Output of a DFT surrogate for materials that may not exist (not simulated directly).

N on O's site in BaZnSb2O5 (C2/c) was studied in ML-DFT-HSE06 (remark: further charges may be stable), where its transition level above valence band (+1/0) equals 0.42 eV.

Within ML-r2SCAN+rVV10 with HSE06 band edges, V_Cs in Cs3La3CeS8 (R-3m, no. 166) (remark: further charges may be stable) is found to have a transition level above valence band (+1/0) of 0.44 eV.